Estimated by a model fitted to DFT

rhombohedral LaAlO3 (R-3c, no. 167), As_O–F_i
functional: ML-HSE06
binding energy (positive if they attract) (Fermi level at the valence band's top): 1.25 eV

monoclinic HfO2 (P2_1/c, no. 14), W_Hf–Ni_i
functional: estimated HSE06
binding energy (positive if they attract) (W_Hf(-3) + Ni_i(-1) → W_Hf–Ni_i(-4)): 1.01 eV

wurtzite ZnO (P63mc), In on Zn's site next to Lu on Zn's site
functional: ML-estimated HSE06
binding energy (positive if they attract) (between neutral defects): -0.46 eV

θ-Al2O3, Sc_Al–Ti_Al
functional: estimated HSE06
binding energy (positive if they attract) (Sc_Al(0) + Ti_Al(0) → Sc_Al–Ti_Al(0)): 0.09 eV

3C-SiC (F-43m, no. 216), Ga_Si–Zn_C
functional: surrogate HSE06
binding energy (positive if they attract) (Fermi level at the conduction band's bottom): -1.07 eV

cubic Cu2O (Pn-3m, no. 224), Cl_i–Cl_i
functional: ML-estimated HSE06
binding energy (positive if they attract) (Cl_i(-1) + Cl_i(-1) → Cl_i–Cl_i(-2)): 0.17 eV

monoclinic InGaZnO4 (P2/m, no. 10), P_Ga–V_Ga, ordered alloy
functional: surrogate HSE06
binding energy (positive if they attract) (P_Ga(+2) + v_Ga(-3) → P_Ga–v_Ga(-1)): 2.5 eV

GaP, Se_P–N_i
functional: ML-predicted HSE06
binding energy (positive if they attract) (Se_P(+1) + N_i(-1) → Se_P–N_i(0)): 0.65 eV

Si, P_Si–Cr_i
functional: estimated HSE06
binding energy (positive if they attract) (Fermi level at the valence band's top): -0.44 eV

AlAs, Be_Al–N_As
functional: surrogate HSE06
binding energy (positive if they attract) (Be_Al(-1) + N_As(0) → Be_Al–N_As(-1)): 0.05 eV

baddeleyite (ZrO2), Ca_Zr–Cu_Zr
functional: ML-HSE06
binding energy (positive if they attract) (Fermi level at mid-gap): -0.29 eV

tetragonal SrTiO3 (I4/mcm, no. 140), Ge_Ti–Mo_Sr
functional: surrogate HSE06
binding energy (positive if they attract) (Ge_Ti(0) + Mo_Sr(-1) → Ge_Ti–Mo_Sr(-1)): -0.1 eV